According to ML-r2SCAN, strontium aluminate (space group #66) has a vibrational free energy (600 K) of -23 meV/atom.

At the ML-r2SCAN level, silver sulfide (space group #225) shows a vibrational free energy (600 K) of -247 meV/atom.

At the ML-r2SCAN level, zinc metaborate (space group #227) shows a vibrational free energy (600 K) of 48 meV/atom.

According to ML-r2SCAN+U, LaNi2SbO6 (space group #146) has a vibrational free energy (600 K) of -54 meV/atom.

According to ML-r2SCAN+U+rVV10, Sn3PtO8 (space group #166) has a vibrational free energy (600 K) of -31 meV/atom.

According to ML-r2SCAN, MnS2O7 (space group #14) has a vibrational free energy (600 K) of -10 meV/atom.

At the ML-r2SCAN level, GdMg2SnF11 (space group Pna21) shows a vibrational free energy (600 K) of -77 meV/atom.

According to ML-r2SCAN, PbAs2 (space group #58) has a vibrational free energy (600 K) of -228 meV/atom.